Surrogate-model predictions

Compound  Symmetry  System  Method  Remark  Result
monoclinic HfO₂  -  pair made of the N interstitial and a substitutional Ag impurity at the Hf site  ML-HSE06  shallow levels aren't counted  transition level above valence band (-4/-6) 4.21 eV
wurtzite GaN  P63mc  P on N's site next to interstitial Cr  ML-estimated HSE06  shallow levels aren't counted  transition level above valence band (+3/+2) 0.66 eV
beta-Si₃N₄  #176  pair made of a substitutional P impurity at the Si site and a substitutional Ge impurity at the Si site  ML-HSE06  shallow levels aren't counted  transition level above valence band (-3/-5) 5.65 eV
monoclinic Ga₂O₃  -  pair made of the Cr interstitial and a substitutional N impurity at the O site  ML-predicted HSE06  shallow levels aren't counted  transition level above valence band (+2/+1) 1.95 eV
wurtzite ZnO  -  pair made of the H interstitial and a substitutional P impurity at the Zn site  ML-HSE06  shallow levels aren't counted  transition level above valence band (+2/0) 2.48 eV
rutile SnO₂  -  pair made of the N interstitial and a substitutional Nb impurity at the Sn site  surrogate HSE06  shallow levels aren't counted  transition level above valence band (+4/+3) 0.39 eV
sapphire (Al₂O₃)  -  pair made of the Na interstitial and a substitutional Mo impurity at the Al site  surrogate HSE06  shallow levels aren't counted  transition level above valence band (+3/+2) 2.23 eV
wurtzite AlN  P63mc  Fe on Al's site next to Sc on Al's site  ML-estimated HSE06  shallow levels aren't counted  transition level above valence band (+1/0) 0.49 eV
monoclinic HfZrO₄  #7  pair made of a substitutional Na impurity at the Zr site and a substitutional Ga impurity at the Zr site, long-range-ordered alloy  surrogate HSE06  shallow levels aren't counted  transition level above valence band (-1/-2) 1.24 eV
h-BN  #194  pair made of a substitutional K impurity at the B site and a substitutional C impurity at the N site  surrogate HSE06  shallow levels aren't counted  transition level above valence band (+3/+1) 0.47 eV
diamond-cubic Ge  Fd-3m  Sb on Ge's site next to interstitial Cr  ML-HSE06  shallow levels aren't counted  transition level above valence band (+2/+1) 0.38 eV
tetragonal HfSiO₄  #141  pair made of the Mn interstitial and a substitutional Mo impurity at the Si site  surrogate HSE06  shallow levels aren't counted  transition level above valence band (0/-1) 5.4 eV
cubic C  #227  pair made of the Cu interstitial and Nb on a lattice site  estimated HSE06  shallow levels aren't counted  transition level above valence band (+1/0) 2.44 eV
4H-SiC  -  pair made of a substitutional F impurity at the Si site and a substitutional F impurity at the C site  ML-HSE06  shallow levels aren't counted  transition level above valence band (-1/-2) 2.86 eV
Si-I  -  pair made of the Cl interstitial and Re on a lattice site  estimated HSE06  shallow levels aren't counted  transition level above valence band (+2/+1) 0.53 eV
wurtzite BeO  P63mc  In on Be's site next to interstitial Li  ML-predicted HSE06  shallow levels aren't counted  transition level above valence band (-1/-2) 8.57 eV
monoclinic ZrO₂  -  pair made of the K interstitial and a substitutional W impurity at the Zr site  estimated HSE06  shallow levels aren't counted  transition level above valence band (+1/0) 4.5 eV
α-quartz SiO₂  -  pair made of the Cr interstitial and a substitutional Cu impurity at the Si site  ML-HSE06  shallow levels aren't counted  transition level above valence band (-2/-3) 7.24 eV
zinc-blende ZnS  #216  pair made of the vanadium interstitial and the Na interstitial  ML-HSE06  shallow levels aren't counted  transition level above valence band (+1/0) 2.72 eV
MgO  Fm-3m  Na on Mg's site next to interstitial Cu  ML-HSE06  shallow levels aren't counted  transition level above valence band (+2/+1) 0.79 eV
InGaZnO4  P2/m  P on In's site next to interstitial H, an ordered alloy  ML-predicted HSE06  shallow levels aren't counted  transition level above valence band (+3/+1) 2.26 eV
rutile GeO₂  #136  pair made of the Mn interstitial and a substitutional W impurity at the Ge site  surrogate HSE06  shallow levels aren't counted  transition level above valence band (+2/+1) 2.47 eV
2H-WS2  P63/mmc  Sr on W's site next to a vacancy of S  ML-estimated HSE06  shallow levels aren't counted  transition level above valence band (0/-1) 0.7 eV
cubic Y₂O₃  -  pair made of a substitutional Si impurity at the O site and a substitutional Na impurity at the Y site  ML-HSE06  shallow levels aren't counted  transition level above valence band (+2/0) 3.35 eV
tetragonal ZrSiO₄  #141  pair made of a substitutional Mo impurity at the Si site and a substitutional La impurity at the Zr site  estimated HSE06  shallow levels aren't counted  transition level above valence band (-1/-2) 5.81 eV
zinc-blende ZnTe  -  pair made of the Be interstitial and a substitutional Sn impurity at the Zn site  surrogate HSE06  shallow levels aren't counted  transition level above valence band (+2/0) 1.4 eV
hexagonal La₂O₃  #164  pair made of the Na interstitial and a substitutional Re impurity at the La site  ML-HSE06  shallow levels aren't counted  transition level above valence band (-1/-2) 4.75 eV
zinc-blende SiGe  #216  pair made of the Li interstitial and a vacancy on the Si sublattice, long-range-ordered alloy  ML-HSE06  shallow levels aren't counted  transition level above valence band (+1/0) 0.02 eV
alpha-CaF₂  -  pair made of the Cu interstitial and a substitutional Y impurity at the Ca site  ML-HSE06  shallow levels aren't counted  transition level above valence band (+3/+2) 2.8 eV